Estimated by a model fitted to DFT

Fm3̄m ThSe(100)/I4₁md NbP(001) junction by surrogate r²SCAN+rVV10 → interfacial work of separation 2.41 J m-2
Fddd Sc2Te3(001) on I4/mmm Rb2HgO2(001) by surrogate r²SCAN+rVV10 → interfacial work of separation 0.29 J m-2
P4̄2₁c Pd₄Se(001)/Fm3̄m Rh(111) junction by surrogate r²SCAN+rVV10 → interfacial work of separation 3.55 J m-2
Pm3̄m HoRh(100)/Fm3̄m Au(111) junction by surrogate r²SCAN+rVV10 → interfacial work of separation 3.11 J m-2
Pnma SrRuO₃(010)/Cmcm BaPd(010) junction by surrogate r²SCAN+rVV10 → interfacial work of separation 2.65 J m-2
Pb(001) on TaN(10−11) (ε-TaN structure) by surrogate r²SCAN+rVV10 (remark: this method has passed no lab check, and failed one on pairs that react) → interfacial work of separation 1.39 J m-2
Fd3̄m MgCu₂(111)/R3m MoS₂(0001) junction by surrogate r²SCAN+rVV10 (remark: this method failed a lab check: work of separation) → interfacial work of separation 0.95 J m-2
Pm3̄m LaPb₃(100)/Pm3̄m BaZrO₃(100) junction by surrogate r²SCAN+rVV10 (remark: this method failed a lab check: work of separation) → interfacial work of separation 1.01 J m-2
Cmcm ScGe(111)/P6₃/mmc BN(0001) junction by surrogate r²SCAN+rVV10 (remark: this method failed a lab check: work of separation) → interfacial work of separation 0.29 J m-2
I4/mcm CuAl₂(101)/R3̄m CuGaO₂(011̄2) junction by surrogate r²SCAN+rVV10 (remark: this method failed a lab check: work of separation) → interfacial work of separation 1.36 J m-2
Cmcm ScGe₂(021)/P6/mmm YSi₂(101̄0) junction by surrogate r²SCAN+rVV10 → interfacial work of separation 1.9 J m-2
F4̄3m CdSe(110)/C2/m AlNbO₄(110) junction by surrogate r²SCAN+rVV10 → interfacial work of separation 0.7 J m-2
Im3̄m Nb(110)/Im3̄m Na(110) junction by surrogate r²SCAN+rVV10 → interfacial work of separation 1.19 J m-2
P4/nmm LaCuOSe(100) on F-43m GaAs(110) by surrogate r²SCAN+rVV10 → interfacial work of separation 0.56 J m-2
Cmcm CrB(111)/Pm3̄m TiRu(110) junction by surrogate r²SCAN+rVV10 → interfacial work of separation 5.02 J m-2
Cmcm ScSi(010) on Fm-3m Rb2PbCl6(111) by surrogate r²SCAN+rVV10 (remark: this method failed a lab check: work of separation) → interfacial work of separation 2.48 J m-2
Pa3̄ PdSb₂(100)/P6/mmm VB₂(101̄2) junction by surrogate r²SCAN+rVV10 → interfacial work of separation 2.37 J m-2
I4/mmm VNi₃(112)/I4/mcm Ni₂B(101) junction by surrogate r²SCAN+rVV10 → interfacial work of separation 4.59 J m-2
Rh(111) on TaSi₂(112̄1) by surrogate r²SCAN+rVV10 (remark: this method has passed no lab check, and failed one on pairs that react) → interfacial work of separation 5.28 J m-2
Cmcm HfTe5(010) on P4/mbm YB4(100) by surrogate r²SCAN+rVV10 → interfacial work of separation 1.3 J m-2
C2/m TaTe₂(201̄)/Pm3̄n V₃Si(111) junction by surrogate r²SCAN+rVV10 → interfacial work of separation 2.42 J m-2
Pt₃Sn(111) on B-terminated TiB₂(0001) by surrogate r²SCAN+rVV10 (remark: this method has passed no lab check, and failed one on pairs that react) → interfacial work of separation 3.39 J m-2
P6/mmm LaGa2(10-11) on P-3m1 Ag2BaS2(0001) by surrogate r²SCAN+rVV10 (remark: this method failed a lab check: work of separation) → interfacial work of separation 1.36 J m-2
P4/mmm TiAl(101)/Pm3̄m BaNbO₃(110) junction by surrogate r²SCAN+rVV10 → interfacial work of separation 2.02 J m-2